Surrogate-model predictions

ML-estimated DFT-HSE06 run on 3C-silicon carbide, Bi incorporated on the C sublattice adjacent to P incorporated on the Si sublattice finished: association energy (EF at the CBM, energy released on pairing) = 0.8 eV
surrogate DFT-HSE06 run on polar orthorhombic hafnium oxide in Pca2_1, La incorporated on the Hf sublattice adjacent to P incorporated on the O sublattice finished: association energy ((La_Hf–P_O) (q = -2) from La_Hf (q = -1) + P_O (q = -1), energy released on pairing) = -0.15 eV